Neural-network predictions for materials that may not exist (not calculations).

ML-r²SCAN+rVV10 gives amorphous As23Ga16S61 (remark: a learned potential made the glass) a volumetric mass density of 3.17 g/cc.

ML-r²SCAN+rVV10 predicts that amorphous Zn0.7W0.21Sn0.09O1.51 (remark: a learned potential made the glass) has a volumetric mass density of 6.17 g/cc.

ML-r²SCAN+rVV10 predicts that amorphous Si0.05As0.5Sb0.45 (remark: a learned potential made the glass) has a volumetric mass density of 5.51 g/cc.

ML-r²SCAN+rVV10 predicts that amorphous Ge0.03Sb0.36Se0.61 (remark: a learned potential made the glass) has a volumetric mass density of 5.12 g/cc.

ML-r²SCAN+rVV10 predicts that amorphous Zr0.88Al0.12O1.94 (remark: a learned potential made the glass) has a volumetric mass density of 5.30 g/cc.

ML-r²SCAN+rVV10 predicts that amorphous Hf43Al41Ti10P6 oxide (remark: a learned potential made the glass) has a volumetric mass density of 6.24 g/cc.

ML-r²SCAN+rVV10 predicts that amorphous B51Fe29Ga20 oxide (remark: a learned potential made the glass) has a volumetric mass density of 3.43 g/cc.

ML-r2SCAN predicts that amorphous W0.6Pt0.24Ni0.05Si0.11 (remark: a learned potential made the glass) has a volumetric mass density of 16.65 g/cc.

ML-r²SCAN+rVV10 predicts that amorphous Ga0.54Hf0.46O1.73 (remark: a learned potential made the glass) has a volumetric mass density of 7.33 g/cc.

ML-r2SCAN gives amorphous W0.65Cu0.35 (remark: a learned potential made the glass) a volumetric mass density of 15.97 g/cc.

ML-r²SCAN+rVV10 predicts that amorphous Si0.15Sb0.03Te0.22S0.6 (remark: a learned potential made the glass) has a volumetric mass density of 3.11 g/cc.

ML-r²SCAN+rVV10 predicts that amorphous Ge0.64Zn0.36O1.64 (remark: a learned potential made the glass) has a volumetric mass density of 4.60 g/cc.

ML-r²SCAN+rVV10 gives amorphous Zr53Cu47 oxide (remark: a learned potential made the glass) a volumetric mass density of 5.62 g/cc.

ML-r²SCAN+rVV10 predicts that amorphous Te0.88Al0.12O1.94 (remark: a learned potential made the glass) has a volumetric mass density of 5.35 g/cc.

ML-r²SCAN+rVV10 predicts that amorphous Ga5Sb3Se92 (remark: a learned potential made the glass) has a volumetric mass density of 4.33 g/cc.

ML-r²SCAN+rVV10 gives amorphous Sb0.75Se0.25 (remark: a learned potential made the glass) a volumetric mass density of 5.90 g/cc.

ML-r²SCAN+rVV10 gives amorphous In0.6Sn0.36Ge0.04O1.7 (remark: a learned potential made the glass) a volumetric mass density of 6.69 g/cc.

ML-r2SCAN predicts that amorphous Zr0.85Zn0.15 (remark: a learned potential made the glass) has a volumetric mass density of 6.63 g/cc.

ML-r²SCAN+rVV10 predicts that amorphous Zn0.37In0.33Si0.3O1.465 (remark: a learned potential made the glass) has a volumetric mass density of 5.00 g/cc.

ML-r²SCAN+rVV10 predicts that amorphous Hf0.46La0.31Al0.18Si0.05O1.755 (remark: a learned potential made the glass) has a volumetric mass density of 7.10 g/cc.

ML-r²SCAN+rVV10 gives amorphous Hf0.57La0.43O1.785 (remark: a learned potential made the glass) a volumetric mass density of 7.94 g/cc.

ML-r²SCAN+rVV10 gives amorphous La59Mg37B4 oxide (remark: a learned potential made the glass) a volumetric mass density of 5.36 g/cc.

ML-r2SCAN predicts that amorphous Co0.92La0.08 (remark: a learned potential made the glass) has a volumetric mass density of 8.41 g/cc.

ML-r2SCAN predicts that amorphous Nb0.83Ca0.07W0.04P0.06 (remark: a learned potential made the glass) has a volumetric mass density of 7.70 g/cc.